Machine-learning estimates, not calculations

crystal; method; remark; work of separation [J/m²]
Ti5Te4(100)/Xe(111); estimated r²SCAN+rVV10; this method failed a lab check: work of separation; 0.16
P42/mcm AgTaF6(001) on Immm K2PtS2(001); estimated r²SCAN+rVV10; -; 1.13
LaPb3(100)/Mg(10-11); estimated r²SCAN+rVV10; -; 1.24
ZrSi2(010)/Yb(100); estimated r²SCAN+rVV10; -; 2.85